Estimates for ideal, clean interfaces

crystal & functional & remark & result \\
\hline
tetragonal MnPd(110) with an orthorhombic hafnium disilicide (021) overlayer & ML-estimated r2SCAN+rVV10 & - & ideal work of separation (W_sep) 3.18 J/m² \\
Fm-3m Ir(100) on F-43m NbFeSb(110) & ML-estimated r2SCAN+rVV10 & this method failed a lab check: work of separation & ideal work of separation (W_sep) 4.7 J/m² \\
Fd-3m Bi2Ru2O7(111) on Pm-3m LaPb3(111) & ML-estimated r2SCAN+rVV10 & - & ideal work of separation (W_sep) 1.98 J/m² \\
tetragonal lead titanate (100) with a tetragonal diiron boride (211) overlayer & ML-estimated r2SCAN+rVV10 & this method failed a lab check: work of separation & ideal work of separation (W_sep) 1.68 J/m² \\
monoclinic NdCuS2(001) with a cubic bismuth iridate (111) overlayer & ML-estimated r2SCAN+rVV10 & this method failed a lab check: work of separation & ideal work of separation (W_sep) 1.58 J/m² \\
Pnma Cr3C2(001) on Pnma Co2Si(001) & ML-estimated r2SCAN+rVV10 & - & ideal work of separation (W_sep) 4.6 J/m² \\
trigonal SrMg2Sb2(0001) with a cubic HfRu(110) overlayer & ML-estimated r2SCAN+rVV10 & this method failed a lab check: work of separation & ideal work of separation (W_sep) 1.7 J/m² \\
vanadium(110) deposited on N-terminated ditantalum nitride (−12−11) & ML-estimated r2SCAN+rVV10 & this method has passed no lab check, and failed one on pairs that react & separation work 4.73 J/m² \\
trigonal tantalum hemicarbide (0001) with a cubic vanadium dihydride (111) overlayer & ML-estimated r2SCAN+rVV10 & - & ideal work of separation (W_sep) 5.02 J/m² \\
hexagonal molybdenum monocarbide (10-10) with a rhombohedral Pt3Te4(0001) overlayer & ML-estimated r2SCAN+rVV10 & - & ideal work of separation (W_sep) 1.12 J/m² \\
palladium(111) deposited on Zr-terminated strontium zirconate (010) & ML-estimated r2SCAN+rVV10 & this method failed a lab check: a work of adhesion's change between two substrates & separation work 1.44 J/m² \\
monoclinic Pt6Si5(001) with an orthorhombic zirconium monogermanide (001) overlayer & ML-estimated r2SCAN+rVV10 & - & ideal work of separation (W_sep) 2.79 J/m² \\
P63/mmc BaAgP(0001) on P42/mnm ZnF2(100) & ML-estimated r2SCAN+rVV10 & - & ideal work of separation (W_sep) 0.61 J/m² \\
hexagonal YCu5(10-10) with a hexagonal tantalum diboride (10-12) overlayer & ML-estimated r2SCAN+rVV10 & - & ideal work of separation (W_sep) 3.26 J/m² \\
trigonal Ba5Nb4O15(0001) with an orthorhombic platinum tetrafluoride (100) overlayer & ML-estimated r2SCAN+rVV10 & - & ideal work of separation (W_sep) 1.17 J/m² \\
P-6m2 TaN(10-10) on Cmcm HfSi2(010) & ML-estimated r2SCAN+rVV10 & - & ideal work of separation (W_sep) 2.9 J/m² \\
cubic aluminum phosphide (110) with a rhombohedral NaTmS2(10-14) overlayer & ML-estimated r2SCAN+rVV10 & - & ideal work of separation (W_sep) 0.86 J/m² \\
tetragonal BaZrN2(001) with an orthorhombic barium titanate (100) overlayer & ML-estimated r2SCAN+rVV10 & - & ideal work of separation (W_sep) 3.05 J/m² \\
cubic dysprosium oxide (110) with an orthorhombic nickel diantimonide (010) overlayer & ML-estimated r2SCAN+rVV10 & this method failed a lab check: work of separation & ideal work of separation (W_sep) 0.95 J/m² \\
monoclinic bismuth dioxide (100) with a hexagonal tungsten carbide (11-20) overlayer & ML-estimated r2SCAN+rVV10 & this method failed a lab check: work of separation & ideal work of separation (W_sep) 3.85 J/m² \\
hexagonal tungsten mononitride (10-12) with an orthorhombic SrNbO3(010) overlayer & ML-estimated r2SCAN+rVV10 & - & ideal work of separation (W_sep) 3.6 J/m² \\
indium(101) deposited on O-terminated PdCoO2(0001) & ML-estimated r2SCAN+rVV10 & this method has passed no lab check, and failed one on pairs that react & separation work 2.75 J/m² \\
Im-3m V(100) on Pm-3m BaMoO3(100) & ML-estimated r2SCAN+rVV10 & - & ideal work of separation (W_sep) 3.95 J/m² \\
cubic beryllium sulfide (110) with a cubic boron nitride (110) overlayer & ML-estimated r2SCAN+rVV10 & - & ideal work of separation (W_sep) 1.19 J/m² \\
tetragonal AlInP2(112) [zincblende (110)] with a hexagonal Mn5Ge3(10-10) overlayer & ML-estimated r2SCAN+rVV10 & this method failed a lab check: work of separation & ideal work of separation (W_sep) 1.34 J/m² \\
cubic gold(100) with a tetragonal tantalum dioxide (100) overlayer & ML-estimated r2SCAN+rVV10 & - & ideal work of separation (W_sep) 0.98 J/m² \\
rhombohedral Sb2TeSe2(0001) with a rhombohedral SrSn2As2(0001) overlayer & ML-estimated r2SCAN+rVV10 & this method failed a lab check: work of separation & ideal work of separation (W_sep) 0.4 J/m² \\
cubic calcium fluoride (110) with a monoclinic Ti8Se3(001) overlayer & ML-estimated r2SCAN+rVV10 & this method failed a lab check: work of separation & ideal work of separation (W_sep) 0.95 J/m² \\
cubic potassium iodide (100) with a hafnium oxide (100) (Pca21) overlayer & ML-estimated r2SCAN+rVV10 & - & ideal work of separation (W_sep) 0.51 J/m² \\
R-3m HgIn(01-12) on R-3c Al2O3(01-12) & ML-estimated r2SCAN+rVV10 & this method failed a lab check: work of separation & ideal work of separation (W_sep) 0.56 J/m² \\
cubic indium antimonide (100) with a tetragonal Nb4N5(100) overlayer & ML-estimated r2SCAN+rVV10 & this method failed a lab check: work of separation & ideal work of separation (W_sep) 1.22 J/m² \\
cubic rubidium hexachloroplatinate (111) with a cubic silicon(111) overlayer & ML-estimated r2SCAN+rVV10 & - & ideal work of separation (W_sep) 1.15 J/m² \\